Machine-learning estimates, not calculations

Within ML-r²SCAN+rVV10, WN(0001) with an YB12(110) overlayer is found to have a work of separation of 5.59 J m-2. In(101) with a HfMo2(110) overlayer was studied in ML-r²SCAN+rVV10, where its work of separation equals 3.11 J m-2. Within ML-r²SCAN+rVV10, LaBi(100) with a V8N(100) overlayer is found to have a work of separation of 2.27 J m-2. Within ML-r²SCAN+rVV10, MgB9N(0001) with an Al(110) overlayer (remark: this method failed a lab check: work of separation) is found to have a work of separation of 1.97 J m-2. Tl(0001)/rock salt-type ZrC(110) was studied in ML-r²SCAN+rVV10 (remark: this method has passed no lab check, and failed one on pairs that react), where its work of separation equals 1.83 J m-2. Within ML-r²SCAN+rVV10, Pnnm CrB4(001) on Pm-3m VTc(110) is found to have a work of separation of 5.24 J m-2. SrGeTeO6(0001) with a HoTl(111) overlayer was studied in ML-r²SCAN+rVV10 (remark: this method failed a lab check: work of separation), where its work of separation equals 2.51 J m-2. P4/mbm RbAlF4(001) on P63/mmc MoTe2(0001) was studied in ML-r²SCAN+rVV10, where its work of separation equals 0.15 J m-2. TeO2(100) with a Sc2Si2O7(010) overlayer was studied in ML-r²SCAN+rVV10, where its work of separation equals 0.99 J m-2. monoclinic Al2O3(100) with an InGaN2(100) [wurtzite (11-20)] overlayer was studied in ML-r²SCAN+rVV10, where its work of separation equals 0.81 J m-2. Within ML-r²SCAN+rVV10, AuSn(0001) with a TaRu(110) overlayer is found to have a work of separation of 2.92 J m-2. LiZnN(110) with a ZnSb2O6(100) overlayer was studied in ML-r²SCAN+rVV10, where its work of separation equals 1.33 J m-2. BPO4(100) with a BAsO4(100) overlayer was studied in ML-r²SCAN+rVV10, where its work of separation equals 1.56 J m-2. Within ML-r²SCAN+rVV10, NbGa3(001) with a Co2MnSi(110) overlayer is found to have a work of separation of 3.59 J m-2. Within ML-r²SCAN+rVV10, Fm-3m Ir(111) on P42/mnm RuIn3(101) (remark: this method failed a lab check: work of separation) is found to have a work of separation of 3.16 J m-2. ZnSnF6(01-12) with a Po(100) overlayer was studied in ML-r²SCAN+rVV10 (remark: this method failed a lab check: work of separation), where its work of separation equals 0.35 J m-2.